Within ML-r²SCAN, FeNi2Ag4F12 [P-4m2] (remark: without LO-TO splitting) is found to have a highest optical phonon frequency at Γ of 517 1/cm.
TaMn2O5 [Pbam] was studied in ML-r²SCAN+U (remark: without LO-TO splitting), where its highest optical phonon frequency at Γ equals 813 1/cm.
Within ML-r²SCAN+rVV10, GeAsMg₃ [#11] (remark: without LO-TO splitting) is found to have a highest optical phonon frequency at Γ of 312 1/cm.
Co₆Si₃Sn₂PAu₃F₁₉ [#2] was studied in ML-r²SCAN (remark: without LO-TO splitting), where its highest optical phonon frequency at Γ equals 845 1/cm.
bismuth phosphate (BiPO₄) [#63] was studied in ML-r²SCAN (remark: without LO-TO splitting), where its highest optical phonon frequency at Γ equals 1117 1/cm.
Within ML-r²SCAN, Y₃In₇Pt₃Au₃ intermetallic [#221] (remark: without LO-TO splitting) is found to have a highest optical phonon frequency at Γ of 178 1/cm.
lithium manganese silver fluoride (LiMn₃Ag₂F₂₁) [#143] was studied in ML-PBEsol+U (remark: without LO-TO splitting), where its highest optical phonon frequency at Γ equals 723 1/cm.
Within ML-r²SCAN, vanadium germanide (V₅Ge₃) [#140] (remark: without LO-TO splitting) is found to have a highest optical phonon frequency at Γ of 363 1/cm.
Within ML-r²SCAN+U, copper niobium oxide (Cu₂Nb₂O₇) [#2] (remark: without LO-TO splitting) is found to have a highest optical phonon frequency at Γ of 884 1/cm.
Within ML-r²SCAN, sodium yttrium orthosilicate (NaYSiO₄) [#62] (remark: without LO-TO splitting) is found to have a highest optical phonon frequency at Γ of 1012 1/cm.
Ca₂Ni₂Ag intermetallic [#71] was studied in ML-r²SCAN (remark: without LO-TO splitting), where its highest optical phonon frequency at Γ equals 234 1/cm.
CuCoSbS₄ [#74] was studied in ML-r²SCAN (remark: without LO-TO splitting), where its highest optical phonon frequency at Γ equals 363 1/cm.
Within ML-r²SCAN+U, SrMgNiF6 [Cmm2] (remark: without LO-TO splitting) is found to have a highest optical phonon frequency at Γ of 527 1/cm.
InMgZnAuS₄ [#10] was studied in ML-HSEsol (remark: without LO-TO splitting), where its highest optical phonon frequency at Γ equals 403 1/cm.
CaMg2F6 [P-31m] was studied in ML-r²SCAN+U (remark: without LO-TO splitting), where its highest optical phonon frequency at Γ equals 512 1/cm.
Within ML-r²SCAN, barium cyanamide (BaCN₂) [#152] (remark: without LO-TO splitting) is found to have a highest optical phonon frequency at Γ of 2077 1/cm.
Within ML-HSE, zirconium titanium lead oxide (Zr₂TiPbO₈) [#2] (remark: without LO-TO splitting) is found to have a highest optical phonon frequency at Γ of 764 1/cm.
NaFeTi₂Hf₂O₁₀ [#5] was studied in ML-HSE (remark: without LO-TO splitting), where its highest optical phonon frequency at Γ equals 824 1/cm.
Within ML-HSE, GdLaGaAlO₆ [#2] (remark: without LO-TO splitting) is found to have a highest optical phonon frequency at Γ of 742 1/cm.
Within ML-r²SCAN+U+rVV10, VH₂P₃O₁₀·2H₂O [#13] (remark: without LO-TO splitting) is found to have a highest optical phonon frequency at Γ of 3514 1/cm.
CsRuV2O8 [C2/m] was studied in ML-PBEsol+U (remark: without LO-TO splitting), where its highest optical phonon frequency at Γ equals 987 1/cm.
ordered BaBr₁.₆Cl₀.₄ [#85] was studied in ML-r²SCAN+rVV10 (remark: without LO-TO splitting), where its highest optical phonon frequency at Γ equals 173 1/cm.
FeLaTeO6 [P42nm] was studied in ML-r²SCAN+U (remark: without LO-TO splitting), where its highest optical phonon frequency at Γ equals 755 1/cm.
Within ML-r²SCAN, Ca2Y6Ga9Ir8 [P-1] (remark: without LO-TO splitting) is found to have a highest optical phonon frequency at Γ of 255 1/cm.
Within ML-r²SCAN, lead titanium oxide (Pb₂TiO₄) [#135] (remark: without LO-TO splitting) is found to have a highest optical phonon frequency at Γ of 669 1/cm.
ordered Ba₀.₆Sr₀.₄ZnSn₀.₆Ge₀.₄S₄ [#2] was studied in ML-r²SCAN+rVV10 (remark: without LO-TO splitting), where its highest optical phonon frequency at Γ equals 430 1/cm.
Within ML-r²SCAN+rVV10, NbAg3Te4 [C2/m] (remark: without LO-TO splitting) is found to have a highest optical phonon frequency at Γ of 216 1/cm.
Within ML-r²SCAN, EuCr₆Te₁₆Pd₄ [#5] (remark: without LO-TO splitting) is found to have a highest optical phonon frequency at Γ of 232 1/cm.
manganese tin copper oxide (MnSnCuO₄) [#74] was studied in ML-r²SCAN+U (remark: without LO-TO splitting), where its highest optical phonon frequency at Γ equals 633 1/cm.
Within ML-r²SCAN, cadmium copper oxide (Cd₃CuO₄) [#65] (remark: without LO-TO splitting) is found to have a highest optical phonon frequency at Γ of 504 1/cm.
ruthenium platinum boride (Ru₂₁PtB₂₀) [#221] was studied in ML-r²SCAN (remark: without LO-TO splitting), where its highest optical phonon frequency at Γ equals 658 1/cm.
Within ML-r²SCAN, yttrium bismuth oxide (YBiO₃) [#47] (remark: without LO-TO splitting) is found to have a highest optical phonon frequency at Γ of 587 1/cm.